Surrogate-model predictions

Task: estimate the ML-predicted HSE06 hybrid DFT result for the niobium-silicon pair (NbSi–SiO) in zircon-type hafnium silicate.
Answer: pair binding energy (Nb_Si^{+1} + Si_O^{+6} → (Nb_Si–Si_O)^{+7}, isolated defects minus complex) -0.59 eV

Q: What does estimated HSE06 hybrid DFT give for F on As's site next to interstitial H in zinc-blende GaAs [F-43m] (remark: shallow levels aren't counted)?
A: The (-1/+1) transition level above the valence band is 1.13 eV.

Task: estimate the estimated HSE06 hybrid DFT result for the iron-iron pair (Fe_i–Fe_i) in cubic diamond (carbon) (remark: shallow levels aren't counted).
Answer: (0/+1) donor level above the valence band 3.18 eV

Task: estimate the surrogate HSE06 hybrid DFT result for the cadmium-tantalum pair (CdAl–TaAl) in corundum (alumina) (remark: shallow levels aren't counted).
Answer: (-1/0) acceptor level above the valence band 6.33 eV